Rough figures, taken from calculations and perturbed at random

ordered zinc-blende Si0.5Ge0.5 in No. 216, interstitial Mg (Mg_i) diffusion, q = +2 by approximate DFT-r2SCAN => migration barrier for 3D diffusion 1.32 eV
Ti in P63/mmc, Ru migration by the vacancy mechanism, hcp, on Ti's site, paired with a vacancy of Ti by approximate DFT-r2SCAN => migration barrier for 3D diffusion 0.53 eV